A machine-learned model estimated all of the following values to approximate the stated functional; they are not calculations or measurements. Some random noise has been added.

Q: What is the surrogate hybrid DFT (HSE06) complex binding energy (energy cost of separating the pair) for neutral pair from neutral constituents for Cu on Si's site next to Ni on Si's site in diamond cubic Si (Fd-3m)? A: 0.37 eV.
Q: What is the surrogate r2SCAN+rVV10 relaxed separation work for the Ga(010)/Al$_{2}$O$_{3}$(01$\bar{1}$2) (corundum type) interface with sulfur at 1.00 monolayer coverage (remark: this method failed a lab check: a work of adhesion's change between two substrates)? A: 0.67 J/m^2.
Surrogate r2SCAN+rVV10 relaxed work of separation (impurity left on the energetically preferred surface) for an overlayer of La(001) on anti-CdI2-structured Nb$_{2}$C(01$\bar{1}$1) with magnesium at a dose of 1.2e15 cm^-2 at the buried interface (remark: this method has passed no lab check, and failed one on pairs that react): about 2.0 J/m^2.
For CuAu(101) deposited over 7.8e14 atoms/cm² of fluorine on Hf-terminated aluminium diboride-structured HfB$_{2}$(0001) (remark: this method has passed no lab check, and failed one on pairs that react), the relaxed separation work (lower of the values for leaving the impurity on the film or on the substrate) at the surrogate r2SCAN+rVV10 level of theory is about 1.1 J/m^2.
Entry for the Fe_i defect at the boundary between Si(111) and a film of IrGe (MnP type) (remark: an idealized interface): surrogate DFT (r2SCAN) segregation energy (energy change on moving the dopant from inside the semiconductor to its most stable interface site) = -0.7 eV.
Property: relaxed separation work; system: Fe(110) bonded to rock salt-structured HfC(001) with 5.3e14 chlorine atoms per square centimetre in between (remark: not checked against measurements); surrogate DFT (r2SCAN) value: 0.03 J/m^2.
The short answer is that the surrogate hybrid DFT (HSE06) pairing energy (isolated defects minus complex) for neutral defects for the Na–Sn complex (Na(i)–Sn(Zr)) in monoclinic zirconia is about 1.3 eV.
Method: surrogate hybrid DFT (HSE06); property: binding energy E_b for neutral defects (energy released on pairing); structure: Sc on In's site next to Te on P's site in zinc-blende InP (F-43m); value: 0.7 eV.
In the case of the complex formed by rhenium replacing cadmium and a vacancy on the cadmium sublattice in zinc-blende cadmium(II) telluride, the complex binding energy (neutral pair from neutral constituents, > 0 is attractive) from surrogate hybrid DFT (HSE06) is 1.1 eV.
Result for TiN(001) on Fe2P-structured Pd$_{2}$Si(11$\bar{2}$1) with 13.2 atoms of oxygen per square nanometre between them (remark: not checked against measurements), surrogate DFT (r2SCAN) level, relaxed separation work (lower of the values for leaving the impurity on the film or on the substrate): about 1.4 J/m^2.
For the relaxed work of adhesion of Pt(001) deposited over an amount of chlorine equivalent to 0.57 ML on Fe2P-structured Pd$_{2}$Si(11$\bar{2}$1) (remark: not checked against measurements), surrogate DFT (r2SCAN) yields 0.3 J/m^2.
Surrogate r2SCAN+rVV10 relaxed separation work for an interface holding 0.15 ML of zirconium between Ni(111) and Ta-terminated TaN(0001) (tungsten carbide type) (remark: this method has passed no lab check, and failed one on pairs that react): 5.0 J/m^2.
Note that the surrogate r2SCAN+rVV10 relaxed separation work for tungsten carbide-structured MoC(10$\bar{1}$1) coated with K(110), with carbon at 1.50 monolayer coverage at the boundary (remark: this method has passed no lab check, and failed one on pairs that react) is about 1.54 J/m^2.
Method: surrogate hybrid DFT (HSE06); property: binding energy (positive if they attract) (between neutral defects); structure: the (B(Si) + C(i)) complex in zinc-blende GeSi (alloy with ordered site occupancy); value: 1.4 eV.
System: substitutional phosphorus on the oxygen site paired with substitutional phosphorus on the strontium site in antiferrodistortive strontium titanium oxide; functional: surrogate hybrid DFT (HSE06); E_bind (neutral defects, isolated defects minus complex): about 3.19 eV.
Going by surrogate hybrid DFT (HSE06), the total binding energy (fully separated minus clustered, neutral charge states throughout) for the SiSbV complex in germanium should be 1.4 eV.
